* Ti2MoSi(PO4)6 (space group No. 146), (01-12) facet, from the bulk band edges: ML-DFT (r2SCAN) ionisation energy 9.54 eV
* Si4BC4As (space group No. 160): ML-GW (G₀W₀@r2SCAN) predicted energy gap 2.09 eV
* Li4NdRh3O8 (space group No. 166): ML-DFT (r2SCAN) electron band mass 1.10 mₑ
* BaCeV2O8 (space group No. 164): ML-DFT (r2SCAN) incompressibility 72 GPa
* KCuHfSe3 (space group No. 62): ML-DD-r2SCANH with spin-orbit coupling predicted energy gap 1.33 eV
* Sr3CaZn2Ga6Sb8 (space group No. 194), (10-12) facet: ML-DFT (r2SCAN) surface energy σ 0.60 J/m^2
* SrCo2Se4 (space group No. 11): ML-DFT (r2SCAN) predicted energy gap 0.42 eV
* Nb2VO5 (space group No. 63): ML-r2SCAN+U+rVV10 predicted energy gap 0.07 eV
* La2AuCuO2N2 (space group No. 85): ML-hybrid DFT (HSE06) high-frequency dielectric constant ε_∞ 7.05
* YMgHf2 (space group No. 123): ML-DFT (r2SCAN) plasma frequency 3.32 eV
* AgGa3As2Se2 (space group No. 115): ML-DFT (r2SCAN) r2SCAN electronic dielectric constant 10.1
* RaLa2S2F4 (space group No. 139), (001) facet: ML-DFT (r2SCAN) ionisation energy 5.98 eV
* Ca2C3 (space group Cmcm), (010) surface: ML-DFT (r2SCAN) ΔE_H* (r2SCAN) -0.09 eV
* NiBeP (space group No. 194): ML-DFT (r2SCAN) intrinsic resistivity at 300 K 22.3 micro-ohm cm
* LiInSb4 (space group F222), interstitial Sb: ML-r2SCAN+rVV10 with HSE06 band edges (remark: further charges may be stable) (+1/0) CTL above the VBM 0.66 eV
* Mo6AgTe6 homobilayer: ML-r2SCAN+rVV10 (remark: this method failed a lab check) work of separation 0.348 J/m^2
* Sm11Ni4Ca9 (space group No. 65), pair of Ca_Ni and Ni_Ca antisite defects, charge: 0: ML-DFT (r2SCAN) site-exchange energy for two neighboring atoms 1.59 eV
* ZnAl2HfN4 (space group No. 1): ML-DFT (r2SCAN) r2SCAN electronic dielectric constant 5.25
* Fe5Pt2 (space group No. 12), (11-1) facet: ML-DFT (r2SCAN) surface energy σ 2.17 J/m^2
* CaNi2Ge2 (space group No. 139), neutral V_Ni center, nickel chemical potential at its upper limit: ML-DFT (r2SCAN) defect formation enthalpy ΔH_f 0.95 eV
* Hf3GeS8 (space group No. 1), sulfur vacancy hopping, ion charge: -2, path: the easiest: ML-r2SCAN on a learned potential's paths migration energy barrier 1.37 eV
* amorphous Ge25Te53Se22: ML-r2SCAN+rVV10 (remark: a learned potential made the glass) Young's modulus of elasticity 18.3 GPa
* MgCuAs2F10 (space group P21/m): ML-r2SCAN+rVV10 shear modulus G 18.3 GPa
* In0.25Ga0.75As0.6875Sb0.3125/Si heterojunction, coherently strained to (001)-oriented InP: ML-HSE06+SOC (remark: this method failed a lab check) CBM of the second layer relative to the first layer -0.35 eV